Crystal  Symmetry  Method  Estimated bandgap [eV]
triclinic RhB3  P-1  ML-r²SCAN  0.00